Provenance: each value below was estimated by a machine-learned model emulating the named method, and none was calculated or measured. Some random noise has been added.

Using ML-estimated HSE06, we find that the incremental interstitial binding energy for a single W interstitial attached to the dopant-decorated vacancy NV in germanium (remark: all defects neutral) is about 4.7 eV.
In the ML-estimated HSE06 description of the Ag interstitial and a single Al interstitial in adjacent positions in the SiGe, ordered as zinc blende (the real alloy is random) lattice, the pair binding energy (energy of the isolated neutral defects minus that of the neutral pair) is about 0.7 eV.
The ML-estimated HSE06 result for the pairing energy (isolated neutral defects minus neutral pair, positive if bound) of the V_Sc defect in Sc2O3 (Ia-3) after capturing one Cl atom in an interstitial position is 4.45 eV.
For the relaxed adhesion energy (work per area to split the interface, minimized over which surface keeps the impurity) for a film of CuAu(101) on YOF(0001) (rhombohedral oxyfluoride structure) with Mg at an areal density of 12.9 nm^-2 at the interface (remark: not checked against measurements), the ML-estimated r2SCAN value is 0.6 J/m2.
ML-estimated HSE06 predicts the defect binding energy (pair and separate parts all uncharged, positive means bound) for one Cl atom in an interstitial position in the first coordination shell of an interstitial Cu atom in Y2O3 (Ia-3) to be 4.3 eV.
[ML-estimated HSE06] The pair binding strength (energy by which the neutral pair lies below its separate neutral constituents) for a pair of adjacent defects in SiGe (F-43m) comprising an extra Mn atom between lattice sites and Ba substituting for Ge is 2.4 eV.
For a system consisting of one Zr atom in an interstitial position paired with C occupying one Ge site at nearest-neighbour distance in SiGe, the ML-estimated HSE06 neutral-pair binding energy is about 0.27 eV.
The ML-estimated HSE06 binding energy for a pair of adjacent defects in Ga2O3 comprising Ni on the Ga sublattice and substitutional As on the Ga site (remark: all defects neutral) is 0.6 eV.
ML-estimated r2SCAN predicts the relaxed work of separation for a layer of Al3Sc(111) on a substrate of delafossite-type PtCoO2(01-12) with 1.1e15 atoms/cm² of O sandwiched between them (remark: not checked against measurements) to be 1.5 J/m².
ML-estimated HSE06 predicts the neutral complex binding energy for the nearest-neighbour configuration of Cr on the Mo sublattice and an interstitial Ag atom in MoS2 (P63/mmc) to be 1.3 eV.
For reference, the ML-estimated HSE06 trapping energy (energy released when the neutral cluster binds one more neutral interstitial) for a single Hf interstitial trapped by a monovacancy with three B substituted in its first shell in germanium is 5.09 eV.
This section concerns the Ru interstitial at the interface of Si(001) with an overlayer of amorphous Al0.6Si0.4O1.7 (remark: an idealized interface; a learned potential made the glass), whose bulk-to-interface transfer energy (dopant energy at the best interface site minus that in the semiconductor) in ML-estimated r2SCAN is -0.24 eV.
The entry for the Sn(100)/rock salt-type ZrN(001) boundary decorated with H at a dose of 8.6e14 cm^-2 (remark: not checked against measurements) records the ML-estimated r2SCAN relaxed adhesion energy (work per area to split the interface, minimized over which surface keeps the impurity) as 0.5 J/m2.
The relaxed work of separation (cost per unit area of detaching the film, with the impurity on the more favourable face) obtained with ML-estimated r2SCAN+rVV10 for the Al(001)/rock salt-type HfC(110) interface after the addition of 4.4 N atoms per square nanometre (remark: this method has passed no lab check, and failed one on pairs that react) is about 3.0 J/m2.
Turning to a layer of Cd(0001) on a substrate of Al2O3(100) (β-gallia structure) with B at a coverage of 0.77 ML sandwiched between them (remark: this method failed a lab check: a work of adhesion's change between two substrates), the ML-estimated r2SCAN+rVV10 relaxed adhesion energy (work per area to split the interface, minimized over which surface keeps the impurity) amounts to 0.4 J/m2.
As for an extra Ta atom between lattice sites at the interface that Ge(001) forms with PdCu (remark: an idealized interface), the segregation energy (dopant energy at the best interface site minus that inside the semiconductor) with ML-estimated r2SCAN comes out at about -2.96 eV.
